compound; space group; method; Ranganathan–Ostoja-Starzewski anisotropy index
monoclinic IrNi₃Co₃Ta₁₀; C2/m, no. 12; ML-r²SCAN; 0.240
rhombohedral Sc₄Pb₇O₁₅Br₂; R3̄m, no. 166; ML-r²SCAN; 0.86